## intermetallic PaAlSn in Pmmn, orthorhombic
ML-r²SCAN results
product of bulk resistivity and mean free path (ρ0λ) along the optimal axis: 16.1 ×10⁻¹⁶ Ω m²

## intermetallic Rh8Pt2Sn in C2/m, monoclinic
ML-r²SCAN results
product of bulk resistivity and mean free path (ρ0λ) along the optimal axis: 8.6 ×10⁻¹⁶ Ω m²

## intermetallic TcCoAl in I4mm, tetragonal
ML-r²SCAN results
product of bulk resistivity and mean free path (ρ0λ) along the optimal axis: 10.8 ×10⁻¹⁶ Ω m²

## NiAuAl2 in P4/mmm
ML-r²SCAN results
product of bulk resistivity and mean free path (ρ0λ) along the optimal axis: 9.7 ×10⁻¹⁶ Ω m²